Machine-learning estimates, not calculations

| Formula | Theory | Remark | Work of separation [J/m²] |
|---|---|---|---|
| P42/mnm CoGa3(001) on Fd-3m TiW(100) [bcc (100)] | ML-predicted r2SCAN+rVV10 | - | 4.03 |
| film of I-4 zinc aluminum telluride (100) on Pa-3 platinum diphosphide (100) | ML-predicted r2SCAN+rVV10 | - | 0.69 |
| P-3m1 Ag2F(10-10) on P42/mnm MoO2(100) | ML-predicted r2SCAN+rVV10 | - | 0.76 |
| Pm-3m TiRu(110) on R-3m Sb(0001) | ML-predicted r2SCAN+rVV10 | - | 2.2 |
| film of P6/mmm YCu5(10-10) on Fm-3m calcium sulfide (100) | ML-predicted r2SCAN+rVV10 | this method failed a lab check: work of separation | 1 |
| film of P-4m2 AlInAs2(100) [zincblende (110)] on Amm2 potassium niobate (100) | ML-predicted r2SCAN+rVV10 | - | 0.34 |
| film of P-6m2 tantalum nitride (10-11) on P2_1/m titanium trisulfide (001) | ML-predicted r2SCAN+rVV10 | this method failed a lab check: work of separation | 3.49 |
| film of Pm-3m Pd3Sn(111) on Pm-3m TaIr3(110) | ML-predicted r2SCAN+rVV10 | - | 3.7 |